Estimates, from a fitted model

ML-estimated Debye temperature [K]:
ErNi2B2N: 437
Hf2P3Cu [P-4m2, #115]: 361
LuAgPd4: 261
NdCuSi3: 420
CaMo2Se5: 240
PrSr0.56Sn0.44NiO4: 421
Fe2BaK3BP4: 264
NiFeAg2O4: 302